Machine-learning estimates, not calculations

* AgMg(110) on GaPO4(01−12) (berlinite structure): surrogate r2SCAN+rVV10 (remark: this method failed a lab check: a work of adhesion's change between two substrates) W$_{sep}$ 1.35 J m⁻²
* P-3m1 PtS2(0001) on P-31m SrSb2O6(11-20): surrogate r2SCAN+rVV10 W$_{sep}$ 0.35 J m⁻²
* ThCu$_2$P$_2$(10-11) (P-3m1)/MgTe(11-20) (P6$_3$mc) interface: surrogate r2SCAN+rVV10 W$_{sep}$ 0.44 J m⁻²
* Hf$_2$Si(101) (I4/mcm)/MoGe$_2$(001) (Pnma) interface: surrogate r2SCAN+rVV10 W$_{sep}$ 3.6 J m⁻²
* P63/mmc Dy(0001) on P-3m1 CaZn2As2(0001): surrogate r2SCAN+rVV10 (remark: this method failed a lab check: work of separation) W$_{sep}$ 2.1 J m⁻²
* Sb(0001)/YVO$_4$(100) interface: surrogate r2SCAN+rVV10 (remark: this method failed a lab check: a work of adhesion's change between two substrates) W$_{sep}$ 0.36 J m⁻²
* Ti$_8$C$_5$(01-12) (R-3m)/TiAl$_3$(001) (I4/mmm) interface: surrogate r2SCAN+rVV10 W$_{sep}$ 3.09 J m⁻²
* Co$_2$FeAl(110) (Fm-3m)/AuZn(100) (Pm-3m) interface: surrogate r2SCAN+rVV10 W$_{sep}$ 3.05 J m⁻²
* Mo$_5$Si$_3$(110) (I4/mcm)/NaHF$_2$(01-12) (R-3m) interface: surrogate r2SCAN+rVV10 (remark: this method failed a lab check: work of separation) W$_{sep}$ 0.95 J m⁻²
* Fe$_3$O$_4$(100) (Fd-3m)/Na$_2$Se(111) (Fm-3m) interface: surrogate r2SCAN+rVV10 (remark: this method failed a lab check: work of separation) W$_{sep}$ 0.84 J m⁻²
* Y(0001)/quartz-type SiO$_2$(0001) interface: surrogate r2SCAN+rVV10 (remark: this method failed a lab check: a work of adhesion's change between two substrates) W$_{sep}$ 0.37 J m⁻²
* Ca$_3$SnO(110) (Pm-3m)/CaWO$_4$(112) (I4$_1$/a) interface: surrogate r2SCAN+rVV10 W$_{sep}$ 0.79 J m⁻²